compound  theory  remark  separation work [J m⁻²]
Co(0001) on Ti-ended Ti2AlN(0001)  ML-r2SCAN+rVV10  this method failed a lab check  5.30
Co(0001) on Mo2C(101)  ML-r2SCAN+rVV10  this method failed a lab check  4.00
Zn(0001) on Ti-ended Ti2GaC(0001) (211 MAX structure)  ML-r2SCAN+rVV10  this method failed a lab check  3.51
CuAu(101) on Li3PO4(010) (lithiophosphate structure)  ML-r2SCAN+rVV10  this method failed a lab check  0.57
Y(0001) on WC-ended W2C(110) (ζ-Fe2N structure)  ML-r2SCAN+rVV10  this method failed a lab check  3.94
Al3Sc(111) on C-ended MoC(0001)  ML-r2SCAN+rVV10  this method failed a lab check  5.42
Al3Sc(111) on SrO(001)  ML-r2SCAN+rVV10  this method failed a lab check  0.93
Tl(0001) on SnO2(101)  ML-r2SCAN+rVV10  this method failed a lab check  1.12
Co(0001) on Y2SiO5(−111)  ML-r2SCAN+rVV10  this method failed a lab check  1.21
Ir(111) on TaB(111)  ML-r2SCAN+rVV10  this method failed a lab check  5.37
Ta(110) on layered boron nitride-structured BN(0001)  ML-r2SCAN+rVV10  this method failed a lab check  0.43
Ce(001) on Nb2O5(111)  ML-r2SCAN+rVV10  this method failed a lab check  2.57
Sb(0001) on MoO3(100)  ML-r2SCAN+rVV10  this method failed a lab check  0.36
Pt(111) on CoSi2(111)  ML-r2SCAN+rVV10  this method failed a lab check  4.25
CuZn(110) on baddeleyite-structured ZrO2(−111)  ML-r2SCAN+rVV10  this method failed a lab check  0.86
Al3Sc(111) on La-ended La2SiO5(010)  ML-r2SCAN+rVV10  this method failed a lab check  1.02
Tl(0001) on NaTaO3(001)  ML-r2SCAN+rVV10  this method failed a lab check  0.42
Sr(001) on Ta-ended Ta2N(10−11)  ML-r2SCAN+rVV10  this method failed a lab check  2.06
V(110) on NbB(111)  ML-r2SCAN+rVV10  this method failed a lab check  5.07
CuZn(110) on Mo2B(101)  ML-r2SCAN+rVV10  this method failed a lab check  3.64
RuAl(110) on BaO-ended BaZrO3(001)  ML-r2SCAN+rVV10  this method failed a lab check  0.87
W(110) on MgWO4(−111)  ML-r2SCAN+rVV10  this method failed a lab check  1.69
TiAl(101) on La2SiO5(100) (X1 oxyorthosilicate structure)  ML-r2SCAN+rVV10  this method failed a lab check  1.28
Bi(0001) on LiCl(001) (rock salt structure)  ML-r2SCAN+rVV10  this method failed a lab check  0.20